Machine-learning estimates, not calculations

ZrGeTe4(010)/MgI2(0001); ML-r2SCAN+rVV10; work of separation 0.2 J/m²
AuSn4(001)/Co2AlSi2(0001); ML-r2SCAN+rVV10; work of separation 1.7 J/m²
Li(110)/Sr2B2O5(001); ML-r2SCAN+rVV10 (remark: this method failed a lab check: work of separation); work of separation 0.7 J/m²
Pnma SrCaSi(001) on P-1 Te3SeO8(001); ML-r2SCAN+rVV10; work of separation 1.1 J/m²
Dy(0001)/TaSb2(20-1); ML-r2SCAN+rVV10; work of separation 2.5 J/m²
HfSi2(010)/LaCu2(0001); ML-r2SCAN+rVV10; work of separation 3.3 J/m²
Cd(0001) deposited on SrHfO3(001); ML-r2SCAN+rVV10 (remark: this method failed a lab check: a work of adhesion's change between two substrates); work of separation 0.7 J/m²
Au(111)/TaIrTe4(001); ML-r2SCAN+rVV10; work of separation 0.8 J/m²
Ge(111)/Cs2PtCl6(111); ML-r2SCAN+rVV10; work of separation 0.5 J/m²
rock-salt NbN(100)/Na(110); ML-r2SCAN+rVV10; work of separation 0.7 J/m²
P-6m2 MoC(10-10) on R-3c Zr3O(0001); ML-r2SCAN+rVV10; work of separation 5.7 J/m²
Pt2Si3(0001)/MgSe(100); ML-r2SCAN+rVV10 (remark: this method failed a lab check: work of separation); work of separation 0.8 J/m²
Ti3InN(111)/TiB2(0001); ML-r2SCAN+rVV10; work of separation 6.6 J/m²
Mo2C(101)/SrMg(110); ML-r2SCAN+rVV10; work of separation 2.4 J/m²
LuMg(100)/HfB12(100); ML-r2SCAN+rVV10; work of separation 4.6 J/m²
TiAl(001)/RbHoS2(0001); ML-r2SCAN+rVV10 (remark: this method failed a lab check: work of separation); work of separation 0.4 J/m²
PdCu3(100)/Ru(10-11); ML-r2SCAN+rVV10; work of separation 4.4 J/m²
ThSe(100)/MgO(100); ML-r2SCAN+rVV10 (remark: this method failed a lab check: work of separation); work of separation 0.4 J/m²
NbGa3(001)/MgSiAs2(101); ML-r2SCAN+rVV10 (remark: this method failed a lab check: work of separation); work of separation 1.7 J/m²
NaYS2(0001)/CaCd2As2(0001); ML-r2SCAN+rVV10; work of separation 0.5 J/m²
NbAs(001)/BaAg5(11-21); ML-r2SCAN+rVV10; work of separation 2.3 J/m²
Pd(111) deposited on BaO-terminated BaZrO3(001); ML-r2SCAN+rVV10 (remark: this method failed a lab check: a work of adhesion's change between two substrates); work of separation 1 J/m²
SrHg(111)/Sb2Te2Se(0001); ML-r2SCAN+rVV10 (remark: this method failed a lab check: work of separation); work of separation 0.9 J/m²
Ir(110)/Ag(100); ML-r2SCAN+rVV10; work of separation 3.2 J/m²
cubic GeTe(110)/LaLuO3(100); ML-r2SCAN+rVV10; work of separation 1 J/m²
Ga(010) on GaN(11−20) (wurtzite structure); ML-r2SCAN+rVV10 (remark: this method failed its lab check); work of separation 1.6 J/m²
CoB(210)/AlAs(110); ML-r2SCAN+rVV10 (remark: this method failed a lab check: work of separation); work of separation 1.8 J/m²
Cu3NbSe4(100)/Cu2ZnGeSe4(001); ML-r2SCAN+rVV10; work of separation 1 J/m²
PtSb(10-10)/Ag2SO4(011); ML-r2SCAN+rVV10 (remark: this method failed a lab check: work of separation); work of separation 1 J/m²
Cr(110) deposited on SrMoO4(001); ML-r2SCAN+rVV10 (remark: this method failed a lab check: a work of adhesion's change between two substrates); work of separation 1.5 J/m²
Mo(110)/Pd7Se4(010); ML-r2SCAN+rVV10; work of separation 3.4 J/m²
Ta(110)/ErMg(100); ML-r2SCAN+rVV10; work of separation 3 J/m²